Surrogate-model predictions

We ran ML-predicted r2SCAN+rVV10 on TiSi2 (010) (Fddd) on FePd (101) and found that its work of separation is 3.28 J/m². We ran ML-predicted r2SCAN+rVV10 on Fd-3m LaNi2(100) on Fm-3m HfB12(100) and found that its work of separation is 4.29 J/m². When Fd-3m YNi2(110) on Im-3m Li(100) is calculated with ML-predicted r2SCAN+rVV10, the work of separation is 1.9 J/m². We ran ML-predicted r2SCAN+rVV10 on P63/mmc Mg(10-11) on R-3m BaSiF6(11-20) (remark: this method failed a lab check: work of separation) and found that its work of separation is 0.46 J/m². When Ir (111) on SrHg (111) is calculated with ML-predicted r2SCAN+rVV10, the work of separation is 2.71 J/m². When Fm-3m Co2MnSi(111) on P63/mmc Nb4AlC3(0001) is calculated with ML-predicted r2SCAN+rVV10, the work of separation is 4.6 J/m². We ran ML-predicted r2SCAN+rVV10 on rhombohedral LaAlO3 (10-14) on cubic CuI (110) and found that its work of separation is 0.61 J/m². When NiAs (10-10) on CaSnF6 (01-12) is calculated with ML-predicted r2SCAN+rVV10 (remark: this method failed a lab check: work of separation), the work of separation is 0.31 J/m². We ran ML-predicted r2SCAN+rVV10 on ErMg (100) on KPrO2 (10-14) (remark: this method failed a lab check: work of separation) and found that its work of separation is 1.27 J/m². When TaTe2 (20-1) on BaGeF6 (01-12) is calculated with ML-predicted r2SCAN+rVV10 (remark: this method failed a lab check: work of separation), the work of separation is 0.22 J/m². When SrMoO4 (101) on InGaN2 (010) [wurtzite (10-10)] is calculated with ML-predicted r2SCAN+rVV10, the work of separation is 0.88 J/m². We ran ML-predicted r2SCAN+rVV10 on P63/mcm Ta5N6(0001) on Pm-3m MgAu(110) and found that its work of separation is 2.28 J/m².